Estimates for ideal, clean interfaces

Cmcm ZrSi2(021) on Fm-3m CeO2(110) was studied in estimated r2SCAN+rVV10 (remark: this method failed a lab check: work of separation), where its interface separation energy equals 1.4 J/m2.
Within estimated r2SCAN+rVV10, the Ni<sub>2</sub>B(110)/TiSe<sub>2</sub>(0001) interface is found to have an interface separation energy of 1.7 J/m2.
Within estimated r2SCAN+rVV10, the Cd(10-10)/Pt<sub>2</sub>B(10-10) interface is found to have an interface separation energy of 2.4 J/m2.
Within estimated r2SCAN+rVV10, the AlB2-type YSi<sub>2</sub>(11-20)/RuSb<sub>2</sub>(101) interface (remark: this method failed a lab check: work of separation) is found to have an interface separation energy of 1.8 J/m2.
Within estimated r2SCAN+rVV10, the TaAs(001)/PtSe<sub>2</sub>(0001) interface is found to have an interface separation energy of 1.5 J/m2.
the Ti<sub>3</sub>AlN(100)/Cu<sub>15</sub>Si<sub>4</sub>(100) interface was studied in estimated r2SCAN+rVV10, where its interface separation energy equals 3.1 J/m2.
P6/mmm LaGa2(0001) on P6/mmm AlB2(0001) was studied in estimated r2SCAN+rVV10, where its interface separation energy equals 3.1 J/m2.
the Ta<sub>5</sub>B<sub>6</sub>(111)/ScAl<sub>3</sub>(100) interface was studied in estimated r2SCAN+rVV10, where its interface separation energy equals 3.2 J/m2.
the NbGe<sub>2</sub>(10-10)/MoGe<sub>2</sub>(001) interface was studied in estimated r2SCAN+rVV10, where its interface separation energy equals 3.1 J/m2.
Within estimated r2SCAN+rVV10, the interface between TiN(001) and NbSi<sub>2</sub>(0001) (C40 structure) (remark: this method has passed no lab check, and failed one on pairs that react) is found to have a work of interfacial separation per unit area of 2.2 J/m2.
Within estimated r2SCAN+rVV10, the SrSnO<sub>3</sub>(010)/SrBi<sub>2</sub>Ta<sub>2</sub>O<sub>9</sub>(100) interface is found to have an interface separation energy of 1.8 J/m2.
P3121 BaZnO2(10-10) on P4/nbm BaAl2Te4(100) was studied in estimated r2SCAN+rVV10, where its interface separation energy equals 0.7 J/m2.
the NbAs(001)/PtCoO<sub>2</sub>(01-12) interface was studied in estimated r2SCAN+rVV10, where its interface separation energy equals 4 J/m2.
the BeS(110)/SiC<sub>2</sub>N<sub>4</sub>(110) interface was studied in estimated r2SCAN+rVV10, where its interface separation energy equals 0.4 J/m2.
Within estimated r2SCAN+rVV10, the Y<sub>4</sub>C<sub>5</sub>(010)/MgTe(10-10) interface (remark: this method failed a lab check: work of separation) is found to have an interface separation energy of 1.1 J/m2.
Within estimated r2SCAN+rVV10, the Mo<sub>3</sub>B<sub>2</sub>(110)/MgF<sub>2</sub>(100) interface (remark: this method failed a lab check: work of separation) is found to have an interface separation energy of 0.6 J/m2.
the Ti<sub>3</sub>B<sub>4</sub>(001)/CaTi<sub>2</sub>O<sub>4</sub>(010) interface was studied in estimated r2SCAN+rVV10, where its interface separation energy equals 3.4 J/m2.
the Zr<sub>5</sub>Te<sub>4</sub>(110)/cubic TaN(100) interface was studied in estimated r2SCAN+rVV10, where its interface separation energy equals 1.3 J/m2.
Within estimated r2SCAN+rVV10, the ScSb(100)/HoTe(100) interface is found to have an interface separation energy of 1.4 J/m2.
the ScAl<sub>3</sub>(111)/Li<sub>2</sub>O(111) interface was studied in estimated r2SCAN+rVV10 (remark: this method failed a lab check: work of separation), where its interface separation energy equals 0.7 J/m2.
I4/mmm Mn3Ga(001) on F-43m ScNiBi(110) was studied in estimated r2SCAN+rVV10 (remark: this method failed a lab check: work of separation), where its interface separation energy equals 2.4 J/m2.
the YIr<sub>2</sub>(111)/MgAg(110) interface was studied in estimated r2SCAN+rVV10, where its interface separation energy equals 2.9 J/m2.
Within estimated r2SCAN+rVV10, Fd-3m Bi2Ir2O7(100) on I41/a SrMoO4(112) (remark: this method failed a lab check: work of separation) is found to have an interface separation energy of 0.8 J/m2.
Within estimated r2SCAN+rVV10, the SrHg(100)/YRh<sub>2</sub>(100) interface is found to have an interface separation energy of 2.3 J/m2.